Rough figures, taken from calculations and perturbed at random.

If approximate HSE06 is used for a complex of a Ga vacancy and an interstitial H atom (V_Ga–H_i) in InGaZnO4 (P2/m, ordered alloy) (remark: the host may rearrange around v_Ga–H_i(0)), the resulting metastable transition level below conduction band (0/-1) is about 1.74 eV.
Approximate HSE06 puts the metastable transition level below conduction band (+6/+5) for a complex of a substitutional S impurity at the O site and an interstitial H atom (S_O–H_i) in monoclinic HfO2 (remark: S_O–H_i(+5) may not be converged; a level of S_O–H_i may be missing) at about 5.36 eV.
Our approximate HSE06 estimate of the metastable transition level below conduction band (-1/-2) for a complex of a substitutional F impurity at the O site and a substitutional La impurity at the Zr site (FO–LaZr) in zircon-type ZrSiO4 (remark: F_O–La_Zr(-2) has rearranged away from the named sites; the host may rearrange around F_O–La_Zr(-2)) is about 1.1 eV.
For C on N's site next to Zn on Ga's site in wurtzite GaN (P63mc), the metastable transition level below conduction band (+1/0) at the approximate HSE06 level of theory is about 3.30 eV.
Evaluating the metastable transition level below conduction band (+1/0) for N on O's site next to N on O's site in MgO (Fm-3m) with approximate HSE06 gives about 4.02 eV.
Approximate HSE06 puts the metastable transition level below conduction band (0/-1) for a complex of a substitutional Al impurity at the Si site and an interstitial H atom (Al_Si–H_i) in quartz (SiO2) (P3_221) at 0.4 eV.
The predicted metastable transition level below conduction band (0/-1) for a complex of a substitutional F impurity at the O site and an interstitial H atom (F_O–H_i) in ordered Hf0.5Zr0.5O2 (Pc, ordered alloy), using approximate HSE06, is 0.11 eV.
Applied to an interstitial H atom (H_i) in GaSb-I (remark: the host may rearrange around H_i(-1)), approximate HSE06 gives the metastable transition level below conduction band (0/-1) as about 0.4 eV.
The approximate HSE06 value of the metastable transition level below conduction band (-2/-3) for a complex of a substitutional Mg impurity at the Zr site and an interstitial H atom (Mg_Zr–H_i) in m-ZrO2 is about 1.77 eV.
We report the approximate HSE06 metastable transition level below conduction band (+1/0) for C on O's site next to Y on Zr's site in HfZrO4 (Pc, an ordered alloy) as 2.33 eV.
Approximate HSE06 metastable transition level below conduction band (+1/0) for a complex of an interstitial H atom and an interstitial H atom (H_i–H_i) in rhombohedral perovskite LaAlO3: 3.3 eV.
For a complex of a substitutional Sr impurity at the Hf site and an O vacancy (SrHf–VO) in polar orthorhombic HfO2 (Pca2_1) (remark: the host may rearrange around Sr_Hf–v_O(+2)), the metastable transition level below conduction band (+2/+1) at the approximate HSE06 level of theory is 5.0 eV.
For the metastable transition level below conduction band (0/-1) for a complex of a substitutional Y impurity at the Hf site and an interstitial H atom (Y_Hf–H_i) in ordered Hf0.5Zr0.5O2 (Pc, ordered alloy), the approximate HSE06 value is about 0.00 eV.
